LiNbO3(11−20)–Ir(111) interface / ML-r²SCAN+rVV10 (remark: this method failed a lab check) / work of separation 1.36 J/m2
CuMg2O8V2 [P-1, triclinic], for T = 300 K / ML-r²SCAN / monoisotopic lattice thermal conductivity 7.6 W m⁻¹ K⁻¹
Fe–Ni–P glass (67 at.% Fe, 8 at.% Ni and 25 at.% P) / ML-r²SCAN (remark: a learned potential made the glass) / formation energy -0.16 eV atom⁻¹
RaSnO3 [R-3], (11-23) surface, from the bulk band edges / ML-r²SCAN / VBM depth below vacuum 5.48 eV
ordered CdTe0.25Se0.75 [P-43m, cubic], interstitial cadmium diffusion, ion charge: 2, path: the easiest / ML-r²SCAN+rVV10 on a learned potential's paths / activation energy for migration 0.47 eV
Mg(STiN)2·4H2O [P2_1/c, monoclinic] / ML-r²SCAN+rVV10 / conduction-band effective mass 7.3 m0
Al0.7Nb0.24Sc0.06Ox glass / ML-r²SCAN with HSE06's shift (remark: a learned potential made the glass; this method failed a lab check) / predicted Eg (Tauc) 4.47 eV
GeN2O7 [Cmc2_1, orthorhombic] / ML-HSE06 / predicted bandgap 4.60 eV
Sr–C–N glass (64 at.% Sr, 16 at.% C and 20 at.% N, density 2.756 g/cm³) / ML-r²SCAN+rVV10 (remark: a learned potential made the glass) / Young's modulus 50.4 GPa
AgSb3O8 [Ibam] / ML-r²SCAN / r2SCAN electronic dielectric constant 4.43
O4TiV [P-1, triclinic], (110) surface plane, from the bulk band edges / ML-HSE06 / VBM depth below vacuum 7.05 eV
TiAl6Cr3Pd2 [C222] / ML-r²SCAN / bulk modulus K 120 GPa